Estimates, from a fitted model

# ML-estimated enthalpy of formation ΔH_f [eV/atom]
AlOF (aluminum fluoride oxide) (R-3m) is -3.73
MgB (P4/mmm) is -0.16
Nb2S4O13 is -1.80
Au6Cd3Mg2KF29 is -1.90
LiSrN is -0.60
CrCoO2 is -1.76
GaInAs2H5NO9 is -1.33
Ca3As2 (tricalcium diarsenide) is -1.28